Compound & Space group & System & Theory & Remark & Formation energy with Fermi level in mid gap [eV] \\
\hline
antimony(III) oxyfluoride (SbOF) & Pnma, orthorhombic & H$_{i}$, under the most favorable growth conditions for the defect & ML-r²SCAN+rVV10 with HSE06 band edges & further charges may be stable & 1.30 \\
AgInSeS & Cc, monoclinic & N$_{Se}$, under the most favorable growth conditions for the defect & ML-r²SCAN+rVV10 with HSE06 band edges & further charges may be stable & 3.59 \\